Values estimated by a neural network for real and hypothetical materials (not first-principles results).

[ML-r2SCAN+rVV10 with HSE06 band edges] monolayer MoSSe (Se side down) in contact with RuAl(110) (remark: this method failed a lab check): ΦBn = 0.92 eV